Crystal	Space group	Functional	Reflectance below the gap
W₃NiBa₂O₁₂	R3̄m, No. 166	ML-DFT-HSE06	0.123